Approximate values: calculated results with some random noise added.

Property: hole barrier from the lower sheet into the upper; system: SnS2 on CdI2 (remark: this method failed a lab check: barrier for holes); approximate r2SCAN+rVV10 with HSE06 band edges value: about 0.59 eV.
For a system consisting of Pt in contact with CdS(10-10) (remark: this method failed a lab check: a barrier's change between two contacts on one III–V crystal; this method failed a lab check: a barrier's change between two nitrides or other such compounds on Si or Ge), the approximate r2SCAN with HSE06 band edges hole barrier is 1.4 eV.
Evaluating the hole barrier for the interface between amorphous Ta0.9Sr0.1O1.71N0.43 and InP (remark: a learned potential made the glass; this method failed its lab check) with approximate r2SCAN with hybrid band edges gives 1.18 eV.
We consider Si_As–Li_i in zinc blende GaAs, for which the approximate HSE06 binding energy (positive if they attract) (Fermi level at mid-gap) is about 0.21 eV.
The approximate HSE06 with spin–orbit coupling number for the hole barrier from the first layer into the second of the junction between AlxGa1−xN (x = 0.0625) and InxAl1−xN (x = 0.1875), coherently strained to (0001)-oriented GaN (remark: this method failed a lab check: barrier for holes) is about 0.2 eV.
Here the top of the highest hop in which the guest moves for migration of the Ti_Cd–V_Cd pair in CdTe (F-43m, cubic, zinc-blende, q=0) is given by approximate HSE06 as 0.86 eV.
According to approximate HSE06, the segregation energy (from the interior of Si0.5Ge0.5) for Ga in place of Ge or Si at the interface of Si0.5Ge0.5 on Si(001) (1.69×10¹⁴ per cm²) (remark: the alloy is an ordered stand-in) equals about 0.1 eV.
Within approximate r2SCAN+rVV10 with HSE06 band edges, the hole barrier from the lower sheet into the upper for InSe on GeH (remark: this method failed a lab check: barrier for holes) comes to 1.53 eV.
Approximate PBE0 transition level above valence band (+2/+1) for F_O–Sr_Hf in ZrHfO4 (Pc, monoclinic, an ordered alloy) (remark: the host may rearrange around F_O–Sr_Hf(+2); the host may rearrange around F_O–Sr_Hf(+1)): 0.8 eV.
For C on O's site next to Ca on Hf's site in monoclinic HfO2 (P21/c), the binding energy (positive if they attract) (C_O(+2) + Ca_Hf(-2) → C_O–Ca_Hf(0)) expected from approximate r2SCAN is about 1.69 eV.
Approximate r2SCAN+rVV10 with HSE06 band edges valence offset (film less substrate) for R-3c InBO3(10-14) on R-3c IrF3(10-14): -2.49 eV.
